Calculated results with some random noise added

Calculations on tin in place of one gallium atom paired with the gallium vacancy in beta-Ga2O3 (C2/m) with approximate HSE06 (remark: Sn_Ga–v_Ga can rearrange into a lower defect) yield a 0/-2 level below the conduction band minimum of 2.41 eV.

With approximate HSE06, we obtain for a complex of F substituting for O and the H interstitial at nearest-neighbour separation in C-type Y2O3 a CBM-referenced depth of ε(-1/-2) of 0.18 eV.